Estimates for ideal, clean interfaces

Calculations on Fe(110) on Ta-terminated Ta2B(001) with surrogate r²SCAN+rVV10 (remark: this method has passed no lab check, and failed one on pairs that react) yield a work of separation of 5.15 J m-2.
Calculations on P-3m1 Ag2F(01-11) on P213 CoSi(100) with surrogate r²SCAN+rVV10 yield a work of separation of 1.97 J m-2.
With surrogate r²SCAN+rVV10, we obtain for a tetragonal Sr2TiO4(001)/tetragonal BaWO4(112) stack a work of separation of 0.79 J m-2.
Calculations on a cubic Au(111)/cubic YPd3(100) stack with surrogate r²SCAN+rVV10 yield a work of separation of 3.01 J m-2.
Calculations on a tetragonal NbGa3(001)/monoclinic Cu2SnS3(010) stack with surrogate r²SCAN+rVV10 (remark: this method failed a lab check: work of separation) yield a work of separation of 1.53 J m-2.
Calculations on an orthorhombic Ru5Si3(110)/hexagonal Ho(0001) stack with surrogate r²SCAN+rVV10 yield a work of separation of 4.18 J m-2.
Calculations on a hexagonal WC(11-20)/hexagonal TiSe(10-10) stack with surrogate r²SCAN+rVV10 yield a work of separation of 2.93 J m-2.
Calculations on K(110) on YSi(111) with surrogate r²SCAN+rVV10 (remark: this method has passed no lab check, and failed one on pairs that react) yield a work of separation of 0.62 J m-2.
Calculations on a rhombohedral KLaTe2(11-20)/tetragonal Tb2O2Te(103) stack with surrogate r²SCAN+rVV10 yield a work of separation of 0.61 J m-2.
Calculations on a cubic Au(100)/tetragonal W2B(001) stack with surrogate r²SCAN+rVV10 yield a work of separation of 4.24 J m-2.
With surrogate r²SCAN+rVV10, we obtain for Ir(111) on N-ended Ta2N(0001) (ε-Fe2N structure) (remark: this method has passed no lab check, and failed one on pairs that react) a work of separation of 2.86 J m-2.
Calculations on a cubic SrSe(100)/cubic AlSb(110) stack with surrogate r²SCAN+rVV10 yield a work of separation of 0.34 J m-2.
Calculations on F-43m BeTe(110) on Ia-3 La2O3(110) with surrogate r²SCAN+rVV10 yield a work of separation of 1.73 J m-2.
Calculations on P6/mmm Li3N(11-20) on I-42m Ag2ZnSnS4(110) with surrogate r²SCAN+rVV10 yield a work of separation of 1.44 J m-2.
Calculations on an orthorhombic BiCuS2(001)/tetragonal AcOBr(001) stack with surrogate r²SCAN+rVV10 yield a work of separation of 0.25 J m-2.
Calculations on La(001) on PtSi(011) with surrogate r²SCAN+rVV10 (remark: this method has passed no lab check, and failed one on pairs that react) yield a work of separation of 3.1 J m-2.
With surrogate r²SCAN+rVV10, we obtain for a cubic YSe(100)/hexagonal CaIn2P2(0001) stack (remark: this method failed a lab check: work of separation) a work of separation of 1.33 J m-2.
With surrogate r²SCAN+rVV10, we obtain for a tetragonal Zr5Te4(110)/orthorhombic CaPtO3(011) stack (remark: this method failed a lab check: work of separation) a work of separation of 2.33 J m-2.
Calculations on a rhombohedral Mo3Te4(01-12)/cubic PbF2(110) stack with surrogate r²SCAN+rVV10 (remark: this method failed a lab check: work of separation) yield a work of separation of 0.33 J m-2.
With surrogate r²SCAN+rVV10, we obtain for a tetragonal TiAl3(112)/cubic HoTl(100) stack a work of separation of 2.58 J m-2.
Calculations on a monoclinic NbSb2(001)/cubic V3Sn(100) stack with surrogate r²SCAN+rVV10 yield a work of separation of 3.33 J m-2.
Calculations on Pnnm NiSb2(101) on F-43m ScPtSb(100) with surrogate r²SCAN+rVV10 (remark: this method failed a lab check: work of separation) yield a work of separation of 1.76 J m-2.
With surrogate r²SCAN+rVV10, we obtain for a rhombohedral HgIn(10-14)/cubic TiN(100) stack a work of separation of 1 J m-2.
Calculations on Sr(001) on N-terminated Ti3AlN(111) with surrogate r²SCAN+rVV10 (remark: this method has passed no lab check, and failed one on pairs that react) yield a work of separation of 1.75 J m-2.
With surrogate r²SCAN+rVV10, we obtain for a cubic YRh2(111)/trigonal SrMg2Sb2(0001) stack (remark: this method failed a lab check: work of separation) a work of separation of 2.3 J m-2.
With surrogate r²SCAN+rVV10, we obtain for a cubic Cr3Si(111)/orthorhombic RuAs2(001) stack (remark: this method failed a lab check: work of separation) a work of separation of 3.78 J m-2.
With surrogate r²SCAN+rVV10, we obtain for F-43m AlAs(110) on F-43m GaN(110) a work of separation of 1.83 J m-2.
With surrogate r²SCAN+rVV10, we obtain for a hexagonal Ni3N(0001)/cubic PbSe(111) stack (remark: this method failed a lab check: work of separation) a work of separation of 1.09 J m-2.
Calculations on a rhombohedral Sb(0001)/monoclinic NbTe2(10-1) stack with surrogate r²SCAN+rVV10 yield a work of separation of 0.25 J m-2.
With surrogate r²SCAN+rVV10, we obtain for a cubic CoSi2(110)/orthorhombic Cu2SnTe3(121) stack a work of separation of 1.43 J m-2.
Calculations on Fd-3m NdMg2(111) on Fm-3m SnTe(100) with surrogate r²SCAN+rVV10 (remark: this method failed a lab check: work of separation) yield a work of separation of 1.76 J m-2.
Calculations on a tetragonal TiAl3(001)/orthorhombic Pd2B(101) stack with surrogate r²SCAN+rVV10 yield a work of separation of 3.67 J m-2.